Surrogate-model predictions

At the ML-r²SCAN+rVV10 level, cubic Co2FeAl(111)/hexagonal Ti2AlN(0001) shows a W_sep of 4.96 J/m2.
At the ML-r²SCAN+rVV10 level, cubic Ta(110)/tetragonal AlInP2(112) [zincblende (110)] (remark: this method failed a lab check: work of separation) shows a W_sep of 2.79 J/m2.